Estimated by a model fitted to DFT

- Fm-3m Al(111) on Cmcm Hf3AlN(001): ML-predicted r2SCAN+rVV10 work of interfacial separation 2.59 J m⁻²
- trigonal Mg$_3$Sb$_2$ (0001) grown on ilmenite-type CaSnO$_3$ (0001): ML-predicted r2SCAN+rVV10 work of interfacial separation 1.12 J m⁻²
- cubic V$_3$Ge (111) grown on rhombohedral NaErS$_2$ (0001): ML-predicted r2SCAN+rVV10 (remark: this method failed a lab check: work of separation) work of interfacial separation 1.27 J m⁻²
- Zr(0001) on Si-ended W5Si3(110) (W5Si3 structure): ML-predicted r2SCAN+rVV10 (remark: this method has passed no lab check, and failed one on pairs that react) work of separation (WoS) 3.7 J m⁻²
- tetragonal TiAl$_3$ (112) grown on tetragonal Pd$_4$S (110): ML-predicted r2SCAN+rVV10 work of interfacial separation 3.97 J m⁻²
- 3C-Ag (111) grown on hexagonal Sr (0001): ML-predicted r2SCAN+rVV10 work of interfacial separation 1.69 J m⁻²
- Cu (001) on Mn5Si3-type Ti$_5$Si$_3$ (10$\bar{1}$0): ML-predicted r2SCAN+rVV10 (remark: this method has passed no lab check, and failed one on pairs that react) work of separation (WoS) 3.77 J m⁻²
- hexagonal Mo$_2$GaC (10$\bar{1}$0) grown on B1 NdSb (100): ML-predicted r2SCAN+rVV10 work of interfacial separation 1.31 J m⁻²